formula  symmetry  functional  estimated lowest direct bandgap including spin-orbit interaction [eV]
K2MgPt2O6  #12  ML-r²SCAN  2.5